| compound | symmetry | system | functional | result |
|---|---|---|---|---|
| Hf | P63/mmc | dilute Sc dopant | ML-r2SCAN meta-GGA | heat of solution from its element 0.02 eV |
| Fr3CsTl2Cr2Cl12 | Fm-3m | - | ML-r2SCAN+U+rVV10 | estimated band gap 1.31 eV |